Surrogate-model predictions

Calculations on the Se_O-As_Hf associate in baddeleyite-type HfO2 with ML-HSE06 (remark: shallow levels aren't counted) yield a (3+/1+) charge transition level above the VBM of 1.51 eV.
Calculations on the Sn_Al-Fe_Al associate in w-AlN with ML-predicted HSE06 yield a binding energy of the complex ((Fe_Al–Sn_Al)^{×} from Fe_Al′ + Sn_Al^{•}, isolated defects minus complex) of 0.65 eV.
Calculations on the Cr_i-F_C associate in 4H-SiC with estimated HSE06 yield a binding energy of the complex ((F_C–Cr_i)^{••} from F_C^{•} + Cr_i^{•}, isolated defects minus complex) of 0.87 eV.
Calculations on vacancy-mediated I diffusion on the O sublattice in wurtzite BeO (singly positive) with ML-r²SCAN yield a migration barrier of 5.28 eV.
With ML-estimated HSE06, we obtain for vanadium in an interstitial position neighboring a N-for-O substitution in alpha-quartz SiO2 (remark: shallow levels aren't counted) a (2+/1+) charge transition level above the VBM of 1.34 eV.
With ML-estimated HSE06, we obtain for N migration by the vacancy mechanism in CdTe (F-43m) (zinc-blende, on Te's site, paired with a vacancy of Te, charge +1) a migration barrier of 1.54 eV.
Calculations on Co hopping between interstitial positions in cuprite Cu2O (net charge 0) with ML-HSE06 yield a migration barrier of 0.53 eV.
With surrogate HSE06, we obtain for Cl on O's site next to Na on Si's site in Si2N2O (Cmc21) a binding energy of the complex ((Cl_O–Na_Si)^{•} from Cl_O^{•} + Na_Si^{×}, isolated defects minus complex) of 2.01 eV.
With ML-estimated HSE06, we obtain for the Ca_In-As_In associate in zinc-blende InP (remark: shallow levels aren't counted) a (0/1-) charge transition level above the VBM of 1.16 eV.
With estimated HSE06, we obtain for the Mn_i-Zn_Al associate in alpha-Al2O3 (R-3c, no. 167) a binding energy of the complex ((Zn_Al–Mn_i)′′ from Zn_Al′ + Mn_i′, isolated defects minus complex) of 0.02 eV.
With ML-HSE06, we obtain for C on O's site next to Na on Mg's site in MgO (Fm-3m) a binding energy of the complex ((C_O–Na_Mg)^{•} from C_O^{••} + Na_Mg′, isolated defects minus complex) of 1.37 eV.
With ML-estimated HSE06, we obtain for the Li_i-In_Ga associate in beta-Ga2O3 (C2/m, no. 12) a binding energy of the complex ((In_Ga–Li_i)^{•} from In_Ga^{×} + Li_i^{•}, isolated defects minus complex) of 0.03 eV.
Calculations on the V_O-Sr_In associate in InGaZnO4 (P2/m, no. 10) (ordered alloy) with estimated HSE06 yield a binding energy of the complex (EF = Ev + Eg/2, isolated defects minus complex) of 0.89 eV.
Calculations on the Na_i-Te_As associate in zinc-blende GaAs with surrogate HSE06 yield a binding energy of the complex (n-type limit, EF = Ec, isolated defects minus complex) of -0.14 eV.
With ML-estimated r²SCAN, we obtain for Pd migration by the interstitial mechanism in InGaAs2 (P-4m2) (ordered zinc-blende, charge +2) a migration barrier of 0.5 eV.
With ML-predicted HSE06, we obtain for the Fe_i-Ca_Ge associate in rutile GeO2 (remark: shallow levels aren't counted) a (1+/0) charge transition level above the VBM of 1.6 eV.
Calculations on Co migration by the interstitial mechanism in ZrO2 (P21/c) (monoclinic, charge +1) with ML-r²SCAN yield a migration barrier of 2.81 eV.
With ML-r²SCAN, we obtain for F hopping between interstitial positions in bixbyite Sc2O3 (singly positive) a migration barrier of 2.27 eV.
With ML-HSE06, we obtain for Ta on Hf's site next to Ti on Si's site in HfSiO4 (I41/amd) (remark: shallow levels aren't counted) a (0/1-) charge transition level above the VBM of 5.11 eV.
Calculations on Zr at the Zn position next to B at the Zn position in ZnO with estimated HSE06 yield a binding energy of the complex (EF = Ev + Eg/2, isolated defects minus complex) of -0.61 eV.
Calculations on vacancy-mediated Nb diffusion on the C sublattice in diamond-cubic C (singly negative) with surrogate r²SCAN yield a migration barrier of 9.27 eV.
Calculations on the V_Si-Pd_Si associate in diamond cubic Si (Fd-3m, no. 227) with ML-HSE06 yield a binding energy of the complex ((Pd_Si–V_Si)′ from Pd_Si^{×} + V_Si′, isolated defects minus complex) of 3.07 eV.
Calculations on the Mg_Sn-As_Sn associate in rutile SnO2 with surrogate HSE06 yield a binding energy of the complex ((As_Sn–Mg_Sn)′ from As_Sn^{•} + Mg_Sn′′, isolated defects minus complex) of 1.16 eV.
With ML-predicted HSE06, we obtain for Sc on In's site next to Y on In's site in bixbyite In2O3 (Ia-3) a binding energy of the complex ((Sc_In–Y_In)^{×} from Sc_In^{×} + Y_In^{×}, isolated defects minus complex) of 0.05 eV.
Calculations on Ca on La's site next to Hf on La's site in hexagonal La2O3 (P-3m1) with ML-predicted HSE06 yield a binding energy of the complex ((Ca_La–Hf_La)^{×} from Ca_La′ + Hf_La^{•}, isolated defects minus complex) of 0.31 eV.
Calculations on the O_Sb-C_Sb associate in zinc-blende GaSb with ML-predicted HSE06 (remark: shallow levels aren't counted) yield a (0/1-) charge transition level above the VBM of 0.51 eV.
Calculations on the Zn_Ga-Na_Ga associate in wurtzite GaN with ML-estimated HSE06 yield a binding energy of the complex (neutral pair from neutral constituents, isolated defects minus complex) of 0.85 eV.
Calculations on the Te_O-Si_Hf associate in ordered Hf0.5Zr0.5O2 (Pc, no. 7) (ordered alloy) with surrogate HSE06 (remark: shallow levels aren't counted) yield a (8+/6+) charge transition level above the VBM of 0.51 eV.
Calculations on Nb hopping between interstitial positions in zinc-blende GaP (doubly positive) with surrogate r²SCAN yield a migration barrier of 1.77 eV.
Calculations on vacancy-mediated Cr diffusion on the C sublattice in rock-salt TiC with surrogate r²SCAN yield a migration barrier of 4.7 eV.
Calculations on As hopping between interstitial positions in zinc-blende ZnTe (singly negative) with estimated HSE06 yield a migration barrier of 0.63 eV.
With ML-estimated HSE06, we obtain for the Na_i-Bi_Si associate in zinc-blende Si0.5Ge0.5 (F-43m, no. 216) (ordered alloy) (remark: shallow levels aren't counted) a (2+/0) charge transition level above the VBM of 0.66 eV.